Machine-learning estimates, not calculations

| Formula | Method | Remark | Separation work [J/m²] |
|---|---|---|---|
| Pm-3m TiTc(110) on R-3m RbPrSe2(10-14) | ML-predicted r2SCAN+rVV10 | this method failed a lab check: work of separation | 1.58 |